Surrogate-model predictions

## P63/mmc Co(10-10) on P4/nmm ThOTe(001)
ML-estimated r²SCAN+rVV10 results
remark: this method failed a lab check: work of separation
work per unit area to separate the interface into two free surfaces: 1.28 J/m2

## monoclinic Co2Al9 (001) covered by fcc Cu (100)
ML-estimated r²SCAN+rVV10 results
work per unit area to separate the interface into two free surfaces: 3.19 J/m2

## Bi (0001) coating on RuO2 (110)
ML-estimated r²SCAN+rVV10 results
remark: this method has passed no lab check, and failed one on pairs that react
reversible work per unit area to separate the interface into two free surfaces: 0.91 J/m2

## monoclinic Zn3Mo2O9 (001) covered by scheelite-type CaZnF4 (001)
ML-estimated r²SCAN+rVV10 results
work per unit area to separate the interface into two free surfaces: 0.91 J/m2

## fcc Ag (111) covered by orthorhombic Nb2C (011)
ML-estimated r²SCAN+rVV10 results
work per unit area to separate the interface into two free surfaces: 2.14 J/m2

## rock-salt InTe (100) covered by C15 NdMg2 (111)
ML-estimated r²SCAN+rVV10 results
work per unit area to separate the interface into two free surfaces: 1.84 J/m2

## I-42d ZnGeP2(110) on Fddd Sc2S3(001)
ML-estimated r²SCAN+rVV10 results
work per unit area to separate the interface into two free surfaces: 1.18 J/m2

## cubic YB12 (110) covered by rutile RuO2 (100)
ML-estimated r²SCAN+rVV10 results
work per unit area to separate the interface into two free surfaces: 4.32 J/m2

## rhombohedral KNdS2 (0001) covered by cubic TiN (100)
ML-estimated r²SCAN+rVV10 results
remark: this method failed a lab check: work of separation
work per unit area to separate the interface into two free surfaces: 0.25 J/m2

## chalcopyrite CuInTe2 (110) covered by cubic LaCd (110)
ML-estimated r²SCAN+rVV10 results
remark: this method failed a lab check: work of separation
work per unit area to separate the interface into two free surfaces: 1.46 J/m2

## cubic ScPt (110) covered by fcc Pt (111)
ML-estimated r²SCAN+rVV10 results
work per unit area to separate the interface into two free surfaces: 3.98 J/m2

## fcc Co (111) covered by orthorhombic Cu3Sn (100)
ML-estimated r²SCAN+rVV10 results
work per unit area to separate the interface into two free surfaces: 3.04 J/m2